Estimated by a model fitted to DFT

With ML-HSE06, we obtain for a Mn–Be defect pair (Mnᵢ–Be_Si) in 4H-silicon carbide (remark: shallow levels aren't counted) a transition level above valence band (+1/0) of 1.33 eV.
With ML-estimated HSE06, we obtain for an O–Y defect pair (Oᵢ–Y_Hf) in m-hafnia (remark: shallow levels aren't counted) a transition level above valence band (+1/0) of 1.2 eV.